ML-DFT-HSE06 predicts that Co3Rh6S8 (R32) has a predicted band gap of 0.00 eV.

ML-DFT-HSE06 gives LuPtGe (Pnma) a predicted band gap of 0.00 eV.

ML-DFT-HSE06 predicts that NaHf9NbO21 (P-1) has a predicted band gap of 4.66 eV.

ML-DFT-HSE06 predicts that ZnHg7P2Se4I2 (I41/a) has a predicted band gap of 1.65 eV.

ML-DFT-HSE06 gives NaBe24Al8Ag7O40 (R-3m) a predicted band gap of 3.53 eV.

ML-DD-r2SCANH predicts that K2LiInP2 (Ibam) has a predicted band gap of 2.47 eV.

ML-DFT-HSE06 gives Ba2NiZn (P63/mmc) a predicted band gap of 0.00 eV.

ML-HSEsol predicts that SrSn3Se4 (Pm) has a predicted band gap of 0.78 eV.

ML-DFT-HSE06 gives C8H24La2O20P4 (P-1) a predicted band gap of 6.53 eV.

ML-DFT-HSE06 predicts that ordered SrAs0.5P1.5 (Imm2) has a predicted band gap of 0.00 eV.

ML-DD-r2SCANH with spin-orbit coupling predicts that AlScTe3 (P-31m) has a predicted band gap of 1.17 eV.

ML-DFT-HSE06 predicts that Tl2RbPaSe4 (P2/m) has a predicted band gap of 1.45 eV.

ML-DFT-HSE06 predicts that Cs3HTe (Pm-3m) has a predicted band gap of 3.15 eV.

ML-GW (G₀W₀@r2SCAN) predicts that SbSiSe (Pnna) has a predicted band gap of 2.37 eV.

ML-GW (G₀W₀@r2SCAN) gives SrHf2O5 (C2) a predicted band gap of 6.01 eV.

ML-GW (G₀W₀@r2SCAN) predicts that Cu3TaSe2S2 (Cmm2) has a predicted band gap of 2.51 eV.